Machine-learning estimates, not calculations

surrogate DFT-HSE06 run on monoclinic ZrO2, Li_i–Be_Zr pair (remark: shallow levels aren't counted) finished: (+/-) transition level above the valence band = 1.19 eV